# Neural-network predictions for known or invented materials

## amorphous AlSiON (23.6 at.% Al, 16.4 at.% Si, 43.8 at.% O and 16.2 at.% N)
ML-HSE results
remark: a learned potential made the glass
estimated bandgap with tail states: 4.40 eV

## amorphous S-As (17 at.% As, balance S)
ML-r2SCAN+D3 results
remark: a learned potential made the glass
estimated electronic gap not counting tail states: 2.27 eV

## amorphous Si-La-Sc-Y-O (cation ratio Si:La:Sc:Y = 81:7:7:5)
ML-r²SCAN results
remark: a learned potential made the glass
estimated bandgap with tail states: 4.59 eV

## amorphous As69Se31
ML-HSE results
remark: a learned potential made the glass
estimated electronic gap not counting tail states: 1.86 eV